Estimated by a model fitted to DFT

With estimated r2SCAN+rVV10, we obtain for cubic TaN(100) covered by AuSn(10-10) an interfacial work of separation of 1.26 J/m^2.
Calculations on La10Si8O3(10-10) covered by Pd3S(111) with estimated r2SCAN+rVV10 yield an interfacial work of separation of 3.31 J/m^2.
With estimated r2SCAN+rVV10, we obtain for Li2Se(111) covered by LaCu2(0001) (remark: this method failed a lab check: work of separation) an interfacial work of separation of 0.95 J/m^2.
Calculations on MnPt(110) covered by PtGe(001) with estimated r2SCAN+rVV10 yield an interfacial work of separation of 2.79 J/m^2.
With estimated r2SCAN+rVV10, we obtain for P-6m2 WC(10-10) on P6/mmm YCu5(11-21) an interfacial work of separation of 3.95 J/m^2.
Calculations on PbTi3O7(100) covered by Ga2AsP(100) [zincblende (110)] with estimated r2SCAN+rVV10 yield an interfacial work of separation of 0.93 J/m^2.
Calculations on MgSe2(100) covered by CoF2(100) with estimated r2SCAN+rVV10 yield an interfacial work of separation of 0.95 J/m^2.
Calculations on LaLuO3(100) covered by FeNi3(110) with estimated r2SCAN+rVV10 (remark: this method failed a lab check: work of separation) yield an interfacial work of separation of 2.18 J/m^2.
With estimated r2SCAN+rVV10, we obtain for Cu(110) covered by Ti2GaN(0001) an interfacial work of separation of 4.19 J/m^2.
With estimated r2SCAN+rVV10, we obtain for Mo2C(101) covered by Hf2S(0001) an interfacial work of separation of 5.13 J/m^2.
With estimated r2SCAN+rVV10, we obtain for Cu3TaSe4(100) covered by MoN(10-10) (remark: this method failed a lab check: work of separation) an interfacial work of separation of 1.03 J/m^2.
Calculations on zinc-blende BN(110) covered by SiC(100) [F-43m] with estimated r2SCAN+rVV10 yield an interfacial work of separation of 2.19 J/m^2.
With estimated r2SCAN+rVV10, we obtain for NaBr(100) covered by Ni3Sn4(001) (remark: this method failed a lab check: work of separation) an interfacial work of separation of 0.36 J/m^2.
Calculations on Rb2PtC2(10-10) covered by Ir2P(110) with estimated r2SCAN+rVV10 (remark: this method failed a lab check: work of separation) yield an interfacial work of separation of 0.69 J/m^2.
Calculations on OsP2(001) covered by Nb2C(100) with estimated r2SCAN+rVV10 (remark: this method failed a lab check: work of separation) yield an interfacial work of separation of 4.56 J/m^2.
Calculations on I41/amd Mo2N(001) on R-3m RbLaS2(0001) with estimated r2SCAN+rVV10 (remark: this method failed a lab check: work of separation) yield an interfacial work of separation of 0.27 J/m^2.